Surrogate-model predictions for possibly hypothetical materials (not simulated directly):

Nd<sub>2</sub>HgO<sub>4</sub> (C2/m, no. 12) by ML-HSE06 => electronic polarisability 14.4 Å³ per formula unit